Formula & Symmetry & System & Functional & Ionization potential [eV] \\
\hline
Ca3In3N5 (calcium indium nitride) & C2/c & (100) face & ML-r2SCAN & 3.7 \\
discandium trisulfide & R-3c & (0001) face & ML-r2SCAN & 7.4 \\
TlSbO3 & Pnma & (001) surface & ML-r2SCAN & 5.6 \\
La2 O21 S6 & P-1 & (001) face & ML-r2SCAN & 8.8 \\
In2O5 (indium oxide) & Pnnm & (010) face & ML-r²SCAN+rVV10 & 6.6 \\
NaAu2O2 (sodium gold oxide) & Pnma & (001) face & ML-r²SCAN+rVV10 & 4.3 \\
Cs4 O12 S3 Zn1 & P212121 & (001) face & ML-r2SCAN & 5.5 \\
titanous chloride & C2/c & (22-1) face & ML-r²SCAN+rVV10 & 5.8 \\